# Predictions of a model fitted to DFT for real and hypothetical materials

Task: estimate the ML-HSE06, on the structure from r2SCAN result for Sn2Ta3V3O16 (P-1).
Answer: high-frequency dielectric constant ε_∞ 4.93

Task: estimate the ML-r2SCAN result for WMg3(100) surface (C2/m).
Answer: WF 3.52 eV

Q: What does ML-r2SCAN+rVV10 give for C22H20N4O6 (P-1)?
A: The enthalpy of formation is -0.19 eV atom⁻¹.

Task: estimate the ML-r2SCAN result for Nb4P3N(010) surface (Imm2).
Answer: WF 4.39 eV

Q: What does ML-r2SCAN and HSE06 give for KTlBiF6 (P3)?
A: The static dielectric constant κ is 21.8.

Task: estimate the ML-PBEsol result for CuAg4In (P6_3/mmc).
Answer: ρ(300 K) 5.5 μΩ-cm

Q: What does ML-DD-RSH-CAM give for Be at the Nb position in lanthanum niobate (I4_1/a) (remark: further charges may be stable)?
A: The (0/-) thermodynamic transition level above the valence band edge is 2.50 eV.

Q: What does ML-HSE06 give for Bi2MgO5(111) surface (P2_1/c) (from the bulk band edges)?
A: The VBM depth below vacuum is 7.03 eV.

Task: estimate the ML-r2SCAN+rVV10 result for a neutral O vacancy defect in BaV2O2F8 (P-1) (O-rich conditions).
Answer: defect formation energy 3.15 eV

Q: What does ML-r2SCAN+rVV10 with HSE06 band edges give for the Cu3Au(110) (Pm-3m)/HfGeTe4(010) (Cmc2_1) interface (remark: this method failed a lab check)?
A: The n-type Schottky barrier is 0.34 eV.

Q: What does ML-HSE06+SOC give for Sn0.03125Ge0.96875/AlAs (substrate: ZnSe(001)) (remark: this method failed a lab check)?
A: The barrier height for electrons going from Ge0.96875Sn0.03125 to AlAs is 0.00 eV.

Q: What does ML-r2SCAN+rVV10 with HSE06 band edges give for BiNbO4(010) (Pnna) grown on SnO(001) (P4/nmm)?
A: The barrier height for holes going from BiNbO4 to SnO is -1.69 eV.

Task: estimate the ML-r2SCAN result for NaLu(CO3)2 (C2/c).
Answer: r2SCAN high-frequency relative permittivity 2.70

Task: estimate the ML-r2SCAN result for Ra(HF2)2(110) surface (Fddd).
Answer: surface energy 0.27 J/m2

Q: What does ML-r2SCAN give for CoTh5Se4 (I4/m)?
A: The estimated electronic band gap is 0.00 eV.

Q: What does ML-r2SCAN+rVV10 give for Nb18.2Ba8.6Hf6.3O66.8 glass (remark: a learned potential made the glass)?
A: The mass density (ρ) is 5.49 g/cm³.